AlHgP5Sn2Zn (P2_1/c) by ML-r²SCAN and r²SCAN+rVV10 => ion-clamped dielectric constant 11.0
SrMoO4 (112) (scheelite structure) with an Au (111) overlayer by ML-r²SCAN+rVV10 with HSE06 band edges => electron barrier height 1.89 eV
junction between In0.6875Al0.25Ga0.0625As and Al0.125Ga0.875As0.125Sb0.875, strained to InAs (001) by ML-HSE06 + spin-orbit coupling (remark: this method failed a lab check) => band offset CBM(Al0.125Ga0.875As0.125Sb0.875) − CBM(In0.6875Al0.25Ga0.0625As) 0.56 eV
TeV2 (P4/nmm) by ML-r²SCAN+rVV10 (remark: without LO-TO splitting) => ω_max(Γ) 284 1/cm